crystal; space group; case; theory; remark; result
LaGa2Si2; P4/nmm; Ga and Si on each other's sites, charge: 0; ML-DFT-r2SCAN; -; site-exchange energy for two neighboring atoms 0.21 eV
P21/m Nb2Se3(10-1) on F-43m GaP(110); -; -; ML-r²SCAN+rVV10; this method failed a lab check; work of separation per unit area 0.37 J m-2
Mg2TeSe; I-42d, No. 122; nickel at the magnesium position; ML-r²SCAN+rVV10 with HSE06 band edges; further charges may be stable; donor level (+1/0) above E_v 0.42 eV
C18H26F12HgN2P2S2; P-1, No. 2; -; ML-r²SCAN+rVV10; -; hole effective mass 9.1 m_0
ZnBe2O3 (zinc beryllium oxide); Imm2, No. 44; -; ML-r²SCANh; -; heat of formation -2.50 eV per atom
In0.3125Al0.6875As0.5625Sb0.4375/In0.125Al0.875As0.0625Sb0.9375 on a (001) Zn0.875Cd0.125Se substrate; -; -; ML-HSE06+SOC; this method failed a lab check; conduction band offset of In0.125Al0.875As0.0625Sb0.9375 with respect to In0.3125Al0.6875As0.5625Sb0.4375 -0.18 eV
Y7Pt3; P63mc; neutral Pt vacancy, Pt-rich; ML-DFT-r2SCAN; -; defect formation enthalpy ΔH_f 3.28 eV
C10H9BrN4OS; P-1, No. 2; -; ML-DFT-HSE06; -; electronic part of the relative permittivity (ε_el) 3.11
Ba2SnO4 (dibarium stannate); I4/mmm, No. 139; neutral barium vacancy defect, in the barium-rich limit; ML-DFT-r2SCAN; -; defect formation enthalpy ΔH_f 9.16 eV
ScAl3 (scandium trialuminide); Pm-3m, No. 221; neutral aluminum vacancy defect, in the aluminum-rich limit; ML-DFT-r2SCAN; -; defect formation enthalpy ΔH_f 1.62 eV
MgTi2Pt2; P4/mbm; -; ML-DFT-r2SCAN; -; compression modulus 156 GPa
MgNiPuO6 (magnesium nickel plutonium oxide); C2/c, No. 15; -; ML-DFT-HSE06; -; electronic part of the relative permittivity (ε_el) 5.76
Na3TlF6 (sodium thallium fluoride); P2_1/c, No. 14; -; ML-evGW0; -; estimated bandgap energy 8.34 eV
single-layer ZrNCl on a NiSi2(110) electrode; -; -; ML-r²SCAN+rVV10 with HSE06 band edges; this method failed a lab check; n-type Schottky barrier height 0.27 eV
Ba-Pd-In compound Ba2Pd5In4; Fmmm, No. 69; -; ML-DFT-r2SCAN; -; G 23.6 GPa
amorphous Hf0.7Zr0.14Ta0.1Al0.06O2.02; -; -; ML-r²SCAN+rVV10; a learned potential made the glass; Young's modulus (Y) 145 GPa